formula; symmetry; case; functional; remark; result
amorphous Al50Si26Ti19Y5 oxide; -; -; ML-r2SCAN meta-GGA; a learned potential made the glass; estimated electronic band gap taking tail states into account 3.2 eV
RhOs; No. 2; (010) slab; ML-r2SCAN meta-GGA; -; workfunction 5.0 eV
Sr₂Al₇Ag₈Au₃; No. 62; (101) slab; ML-RPBE; -; surface energy γ 0.7 J/m2
BaZnPF; No. 129; -; ML-HSE06 with spin-orbit coupling where it matters, over all directions; -; electron effective mass 0.27 m₀
YMn₂ScO₆; No. 157; Zr on the Sc site; ML-r²SCAN with HSE06 band edges; further charges may be stable; (+/0) charge transition level above the VBM 2.1 eV
YS contact on ZnTe(001); -; -; ML-r²SCAN with HSE06 band edges; this method failed a lab check; Schottky barrier height for electrons 1.1 eV
Bi3TaO7; P-1; -; ML-r2SCAN meta-GGA; -; ε_∞ 5.7
Sr2Ta2O7; Cmcm; at 300 K; ML-r2SCAN meta-GGA; -; lattice thermal conductivity κ_pure of isotopically pure material 4 W m-1 K-1